Estimated by a model fitted to DFT

compound; functional; remark; work of separation per unit area [J m-2]
Ba3SnO(100) (Pm-3m) on FeAl3Si2(001) (Pbcn); estimated r2SCAN+rVV10; -; 1.9
dicobalt silicide (100) (Pnma) on thulium(10-10) (P63/mmc); estimated r2SCAN+rVV10; -; 4.2
P4/mmm MnAl(001) on P4/nmm LaCuOSe(101); estimated r2SCAN+rVV10; this method failed a lab check: work of separation; 1.7
YGa2(0001) (P6/mmm) on aluminum diboride (10-11) (P6/mmm); estimated r2SCAN+rVV10; -; 2.5
dicobalt boride (110) (I4/mcm) on titanium trialuminide (101) (I4/mmm); estimated r2SCAN+rVV10; -; 4.8
P-3m1 TiS2(0001) on Fd-3m C(111); estimated r2SCAN+rVV10; -; 1.5
titanium aluminide (001) (P4/mmm) on zinc selenide (110) (F-43m); estimated r2SCAN+rVV10; this method failed a lab check: work of separation; 2.7
lithium peroxide (11-20) (P63/mmc) on Sr2GeSe4(010) (Ama2); estimated r2SCAN+rVV10; -; 1
Pm-3m NbO(100) on I4/mmm Ca4Bi2O(001); estimated r2SCAN+rVV10; this method failed a lab check: work of separation; 1.1
gallium nitride (110) (F-43m) on lithium antimonide (100) (Fm-3m); estimated r2SCAN+rVV10; -; 2
Cu3Al(001) (Pmmn) on PtTe(0001) (R-3m); estimated r2SCAN+rVV10; -; 1.2
LaMg(100) (Pm-3m) on vanadium(110) (Im-3m); estimated r2SCAN+rVV10; -; 2.6
Ti2AlC(0001) (P63/mmc) on ruthenium diboride (100) (Pmmn); estimated r2SCAN+rVV10; -; 4.9
cobalt distannide (110) (I4/mcm) on barium iodide (001) (Pnma); estimated r2SCAN+rVV10; this method failed a lab check: work of separation; 0.5
strontium carbonate (001) (Pnma) on potassium sulfate (100) (Pnma); estimated r2SCAN+rVV10; -; 0.8
molybdenum(110) (Im-3m) on Zr2N2S(0001) (P63/mmc); estimated r2SCAN+rVV10; this method failed a lab check: work of separation; 3.1
NaTmS2(0001) (R-3m) on lithium sulfide (111) (Fm-3m); estimated r2SCAN+rVV10; -; 0.6
molybdenum monoboride (001) (I41/amd) on SrNb4O6(001) (P4/mmm); estimated r2SCAN+rVV10; -; 1.5
titanium diantimonide (110) (I4/mcm) on iron platinum (100) (P4/mmm); estimated r2SCAN+rVV10; -; 3.4
P63/mmc Cr2AlC(10-10) on I-42d ZnCN2(110); estimated r2SCAN+rVV10; this method failed a lab check: work of separation; 1
tungsten mononitride (0001) (P-6m2) on cobalt distannide (100) (I4/mcm); estimated r2SCAN+rVV10; -; 2.8
Nb5B6(010) (Cmmm) on molybdenum disulfide (0001) (P63/mmc); estimated r2SCAN+rVV10; this method failed a lab check: work of separation; 1.8
lithium hydride (100) (Fm-3m) on Na3OCl(100) (Pm-3m); estimated r2SCAN+rVV10; -; 0.6
Cmcm HfTe5(010) on Im-3m Mo(110); estimated r2SCAN+rVV10; -; 1.8
Ta2Se3(10-1) (P21/m) on palladium(110) (Fm-3m); estimated r2SCAN+rVV10; -; 1.7
germanium(100) (Fd-3m) on strontium hafnate (101) (Pnma); estimated r2SCAN+rVV10; -; 1.2
NbAu2(10-11) (P6/mmm) on AuZn(100) (Pm-3m); estimated r2SCAN+rVV10; -; 2.7
P4/mbm V3B2(100) on Fddd Ag2SeO4(011); estimated r2SCAN+rVV10; this method failed a lab check: work of separation; 4.1
silver gallium sulfide (101) (I-42d) on platinum diarsenide (100) (Pa-3); estimated r2SCAN+rVV10; -; 0.9
niobium-tin(110) (Pm-3n) on carbon(110) (Fd-3m); estimated r2SCAN+rVV10; this method failed a lab check: work of separation; 5.1
bismuth oxyselenide (103) (I4/mmm) on germanium telluride (110) (Fm-3m); estimated r2SCAN+rVV10; -; 0.6
I-4 ZnAl2Se4(100) on P4/nmm ThOS(001); estimated r2SCAN+rVV10; -; 0.3